Surrogate-model predictions

When a Te_O-Nb_Hf pair in monoclinic HfO₂ is calculated with surrogate HSE06, the pair binding energy (positive means attraction) for Nb_Hf′ + Te_O′′ → (Nb_Hf–Te_O)′′′ is 0.79 eV.